Estimates from a network trained on simulations (not calculations)

crystal, functional, remark, unrelaxed work of separation [J/m²]
"crystalline BaN/amorphous HfO2 stack, with 7 O/nm² at the interface", ML-r²SCAN, a learned potential made the glass, 2.95